K6Ga10Ge3P6Se12 (space group P21/c, monoclinic) was studied in ML-r²SCAN, where its r²SCAN energy gap without spin-orbit interaction equals 1.7 eV.
Cs3Gd(AsO4)2 (space group P-3m1, trigonal) was studied in ML-r²SCAN, where its r²SCAN energy gap without spin-orbit interaction equals 4.7 eV.
K4Sn2TeSeO12 (space group Pnn2, orthorhombic) was studied in ML-r²SCAN, where its r²SCAN energy gap without spin-orbit interaction equals 2.2 eV.
Within ML-r²SCAN, Na3LaBi2S6 (space group C2/m, monoclinic) is found to have a r²SCAN energy gap without spin-orbit interaction of 2.6 eV.
Within ML-r²SCAN, NaLi2Bi (space group Fm-3m) is found to have a r²SCAN energy gap without spin-orbit interaction of 0.9 eV.
CaSr3O4 (space group P4/nmm, tetragonal) was studied in ML-r²SCAN, where its r²SCAN energy gap without spin-orbit interaction equals 3.7 eV.
LaYAg2Sn2Se6 (space group P1, triclinic) was studied in ML-r²SCAN, where its r²SCAN energy gap without spin-orbit interaction equals 0.9 eV.
Within ML-r²SCAN, NbBO4 (space group P-1) is found to have a r²SCAN energy gap without spin-orbit interaction of 3.4 eV.
Within ML-r²SCAN, TiTaBO6 (space group P1) is found to have a r²SCAN energy gap without spin-orbit interaction of 3.0 eV.
CeMo6Se6S2 (space group R-3, rhombohedral) was studied in ML-r²SCAN, where its r²SCAN energy gap without spin-orbit interaction equals 0.3 eV.
LiCl2 (space group Pmm2, orthorhombic) was studied in ML-r²SCAN, where its r²SCAN energy gap without spin-orbit interaction equals 2.3 eV.
Cd3SnTe5 (space group P1) was studied in ML-r²SCAN, where its r²SCAN energy gap without spin-orbit interaction equals 0.9 eV.
AuGaTe2 (space group P42/m, tetragonal) was studied in ML-r²SCAN, where its r²SCAN energy gap without spin-orbit interaction equals 1.5 eV.
Within ML-r²SCAN, TaNbF10 (space group C2/c, monoclinic) is found to have a r²SCAN energy gap without spin-orbit interaction of 5.6 eV.
C12H12N2Po2 (space group P-1, triclinic) was studied in ML-r²SCAN, where its r²SCAN energy gap without spin-orbit interaction equals 1.8 eV.
Within ML-r²SCAN, C4H8Cl3MnN (space group P-1, triclinic) is found to have a r²SCAN energy gap without spin-orbit interaction of 3.4 eV.
Within ML-r²SCAN, Na3LiSb4O12 (space group C2/m, monoclinic) is found to have a r²SCAN energy gap without spin-orbit interaction of 2.7 eV.
Within ML-r²SCAN, K3TaS4 (space group Pnma, orthorhombic) is found to have a r²SCAN energy gap without spin-orbit interaction of 3.2 eV.
KTl2La3F12 (space group R-3m, rhombohedral) was studied in ML-r²SCAN, where its r²SCAN energy gap without spin-orbit interaction equals 5.4 eV.
Within ML-r²SCAN, Sr2CdBr6 (space group P-31m) is found to have a r²SCAN energy gap without spin-orbit interaction of 3.8 eV.
CsInBiSb3 (space group Pnma, orthorhombic) was studied in ML-r²SCAN, where its r²SCAN energy gap without spin-orbit interaction equals 0.4 eV.
C10H4Cl4N2O2 (space group C2/c, monoclinic) was studied in ML-r²SCAN, where its r²SCAN energy gap without spin-orbit interaction equals 2.8 eV.
Within ML-r²SCAN, C8Li4F3N (space group P21/c, monoclinic) is found to have a r²SCAN energy gap without spin-orbit interaction of 2.7 eV.
ZnGe(PO4)2 (space group C2/m) was studied in ML-r²SCAN, where its r²SCAN energy gap without spin-orbit interaction equals 4.0 eV.
CsRb3Se2 (space group Pmc21, orthorhombic) was studied in ML-r²SCAN, where its r²SCAN energy gap without spin-orbit interaction equals 2.4 eV.
Within ML-r²SCAN, Bi2MgPtO6 (space group P21, monoclinic) is found to have a r²SCAN energy gap without spin-orbit interaction of 1.6 eV.
CuCr2F8 (space group C2/m, monoclinic) was studied in ML-r²SCAN, where its r²SCAN energy gap without spin-orbit interaction equals 1.1 eV.
Cs3LaBi2Te6 (space group P-1, triclinic) was studied in ML-r²SCAN, where its r²SCAN energy gap without spin-orbit interaction equals 1.8 eV.
CaAl6Te10 (space group C2, monoclinic) was studied in ML-r²SCAN, where its r²SCAN energy gap without spin-orbit interaction equals 2.0 eV.
Within ML-r²SCAN, KIC4O4F2 (space group Pbcm, orthorhombic) is found to have a r²SCAN energy gap without spin-orbit interaction of 2.8 eV.
NaLa4AgP4O2 (space group P-1, triclinic) was studied in ML-r²SCAN, where its r²SCAN energy gap without spin-orbit interaction equals 0.4 eV.
Al2GeO4 (space group Ama2, orthorhombic) was studied in ML-r²SCAN, where its r²SCAN energy gap without spin-orbit interaction equals 4.5 eV.